According to ML-r2SCAN+rVV10, melt-quenched amorphous zinc indium silicon gallium oxide (Zn0.3In0.3Si0.27Ga0.13O1.485) (remark: a learned potential made the glass) has a Young's modulus of 91 GPa.